Task: estimate the ML-HSE06 hybrid DFT result for the (10-2) surface of CuAsTeSe (space group P21/c) (from the bulk band edges).
Answer: ionization potential 5.07 eV

Task: estimate the ML-r2SCAN meta-GGA result for a MnHf/a-HfSiO4 stack (remark: a learned potential made the glass; this method failed a lab check).
Answer: effective metal work function 3.94 eV